Estimates, from a fitted model

For each compound: ML-estimated thermal conductivity [W/mK]; ML-estimated atomic volume [Å³]
TaAs0.5Sb0.5 | 7.1, 18.73
Rb3YCl6 | 1.0, 34.6
Pd₂Hg | 68, 16.22
FeAgSeO | 2.6, 18.44
orthorhombic Li₀.₄₆Ag₀.₅₄ScSe₂ (#33) | 1.2, 21.7
CsNa2Br3 | 0.9, 32.7
Li3CdGeSb3 | 2.1, 23.9
Gd2W2S7 | 3.0, 20.3
RbTbTe₂ | 1.5, 37.0
TiInTe | 4.0, 22.5
MgAsNi₂ | 17, 13.08
cadmium monochloride | 1.3, 25.8
Sc₄SnTe₄ | 1.6, 27.3
GeSbTe₃ | 0.69, 31.3
SiVNi2 | 12, 11.58
HfAs₅ | 2.2, 20.5
ZrNiAs | 8, 15.24
cubic Hf₀.₈Be₀.₂N₀.₉₄ (#225) | 41, 10.77
strontium hexafluorozirconate | 2.2, 16.00
ZnIn₁.₈Bi₀.₂S₄ | 2.0, 22.5
ordered ScAs₀.₅P₀.₅ | 16, 19.63
NiSb₃ | 21, 23.1
rhombohedral Ca₂ScWO₆ (#166) | 3.1, 12.10
Na₄Sn₂Se₅ | 0.78, 26.3
monoclinic CuH₆C₂N₂O₄ (#15) | 2.1, 9.51
GeSn3S8 | 2.2, 25.4
RbNb(PO₄)₂ | 2.6, 15.58
CaPd₁₀Ru₂ | 26, 15.26
BaMg(GeO3)2 | 2.7, 13.81
CdSiSb₂ | 4.7, 29.2
tetragonal CdP₂Si₀.₀₆Sn₀.₉₄ (#122) | 5.6, 24.8